ML estimates for materials that may not exist (not calculations):

Compound, Symmetry, Method, Phonon cutoff frequency [cm⁻¹]
MgZn2Se2S, Cmc2_1, ML-r²SCAN+rVV10, 370
CdGaSbS, R3m, ML-r²SCAN+rVV10, 333
LiAlS2, I-42d, ML-r²SCAN, 526
Fr2NaMn(BN)6, P2_1/c, ML-r²SCAN, 1797